Task: estimate the ML-r2SCAN result for CdZr6N4 (Cmcm, orthorhombic).
Answer: formation energy from the elements -1.46 eV atom⁻¹

Q: What does ML-r2SCAN+rVV10 with HSE06 band edges give for Al (111) deposited on Ti-ended orthorhombic perovskite-structured CaTiO3 (010)?
A: The barrier height ΦBn is 0.20 eV.

Task: estimate the ML-r2SCAN+rVV10 with HSE06 band edges result for Fm-3m Cu(111) on P4/nmm CaHCl(001) (remark: this method failed a lab check).
Answer: barrier height ΦBn 1.96 eV

Task: estimate the ML-r2SCAN result for amorphous Fe–Ga–Ni (67 at.% Fe, 27 at.% Ga and 6 at.% Ni) (remark: a learned potential made the glass).
Answer: formation energy 0.01 eV atom⁻¹